Surrogate-model predictions

Task: estimate the ML-hybrid DFT (HSE06) result for chlorine in an interstitial position complexed with hydrogen in an interstitial position (Clᵢ–Hᵢ) in C (space group Fd3̄m).
Answer: association energy for Clᵢ (q = +1) + Hᵢ (q = 0) ⇌ (Clᵢ-Hᵢ) (q = +1) (positive means attraction) 1.58 eV

Task: estimate the ML-predicted hybrid DFT (HSE06) result for a carbon-on-aluminum substitution complexed with a tin-on-aluminum substitution (C_Al–Sn_Al) in α-Al₂O₃ (space group R3̄c).
Answer: association energy for C_Al (q = -2) + Sn_Al (q = -1) ⇌ (C_Al-Sn_Al) (q = -3) (positive means attraction) 2.42 eV

Q: What does ML-estimated hybrid DFT (HSE06) give for a silicon-on-oxygen substitution complexed with hydrogen in an interstitial position (Si_O–Hᵢ) in zinc oxide ZnO (remark: shallow levels aren't counted)?
A: The trap depth Ec − Et (+1/+3) is 2.03 eV.

Q: What does estimated DFT (r2SCAN) give for calcium-vacancy-assisted migration of calcium-site lutetium in calcium fluoride CaF₂ (space group Fm3̄m) (fluorite-type, 1- charge state)?
A: The migration barrier is 2.91 eV.